{"formula": "Cs2Hf3Mo3N2O21", "sg": "R-3c", "xc": "ML-DFT-r2SCAN", "static εr": 9.5}
{"formula": "güggenite (Cu2MgO3)", "xc": "ML-r2SCAN and HSE06", "static εr": 10.8}
{"formula": "SrGa2ThO6", "sg": "I4/mmm", "xc": "ML-DFT-r2SCAN", "static εr": 31.6}
{"formula": "Sr3V2Ag2O11", "sg": "Ima2", "xc": "ML-DFT-r2SCAN", "static εr": 13.6}
{"formula": "LiInTe2", "sg": "I-42d", "xc": "ML-r2SCAN+rVV10", "static εr": 8.9}
{"formula": "Cu2MnGeTe2Se2", "sg": "Cc", "xc": "ML-DFT-r2SCAN", "static εr": 14.4}
{"formula": "HoTiSbO6", "sg": "I41/amd", "xc": "ML-DFT-r2SCAN", "static εr": 19.6}
{"formula": "BaPO3F", "sg": "P21/c", "xc": "ML-DFT-r2SCAN", "static εr": 8.0}
{"formula": "Cs4Ba6Gd3I25", "sg": "P42/nmc", "xc": "ML-r2SCAN and r2SCAN+rVV10", "static εr": 8.1}
{"formula": "BeZn3Sn3GeN8", "sg": "Pmm2", "xc": "ML-HSEsol", "static εr": 11.1}
{"formula": "Sr2V2O7", "sg": "C2/m", "xc": "ML-DFT-r2SCAN", "static εr": 8.7}
{"formula": "Mg3SeTe2", "sg": "Immm", "xc": "ML-DFT-r2SCAN", "static εr": 21.3}